Crystal  Space group  Theory  r2SCAN plasma frequency [eV]
HfY2B6  No. 191  ML-r2SCAN meta-GGA  5.0